# Surrogate-model predictions for possibly hypothetical materials (not first-principles results)

ML-r2SCAN, without spin-orbit coupling, over all directions run on KPO(OH)₄ in P4/m finished: mean electron mass = 0.51 m_e